formula; symmetry; functional; remark; result
crystalline V3Ni–a-Al2O3 interface; -; ML-r2SCAN meta-GGA; "a learned potential made the glass; this method failed a lab check"; effective work function (EWF) 4.03 eV
KZnAlS3; Cc; ML-HSE06 hybrid DFT; -; estimated electronic band gap 4.13 eV